# Approximate values from a learned model (not simulated directly)

crystal & space group & functional & result \\
\hline
BaSnO3(110) [Pm-3m]/TeO2(100) [P4_12_12] & - & ML-r2SCAN+rVV10 with HSE06 band edges & valence band lineup (BaSnO3 measured from TeO2) -0.78 eV \\
ULa6Te12 & R-3 & ML-r2SCAN+rVV10 & effective mass of holes 1.57 m₀ \\